# Values estimated by a neural network for real and hypothetical materials (not simulated directly)

[ML-DFT (r2SCAN)] Ca3Al2Ge3O12 in Ia-3d: static dielectric constant = 9.2
[ML-DFT (r2SCAN)] SrPb4Se5 in P4/mmm (remark: without LO-TO splitting): highest zone-center phonon frequency = 155 cm⁻¹
[ML-DFT (r2SCAN)] Si27.7La11.3O38.4N22.6 glass (remark: a learned potential made the glass): estimated gap with tail states = 3.27 eV
[ML-hybrid DFT (HSE06)] Na2SiAs2Rh2Se9S2 in I212121: estimated band gap = 1.85 eV
[ML-r2SCAN with HSE06 band edges] Mg4TiGe3O12 in R-3, magnesium self-interstitial (Mg_i), in the growth that favours it most (remark: further charges may be stable): formation energy with Fermi level in mid gap = 1.08 eV
[ML-DFT (r2SCAN)] SrCu(SeO4)2 in P-1, at 300 K: isotopically pure lattice thermal conductivity = 1.64 W/(m K)
[ML-r2SCAN+rVV10] film of tetragonal TiAlN2 (001) [rock salt (100)] on tetragonal CdSiAs2 (110) (remark: this method failed a lab check): work of separation = 1.41 J/m²
[ML-r2SCAN+rVV10 with HSE06 band edges] monoclinic Nb6C5 (11-1)/rhombohedral Bi2Te3 (0001) interface (remark: this method failed a lab check): electron barrier = -0.70 eV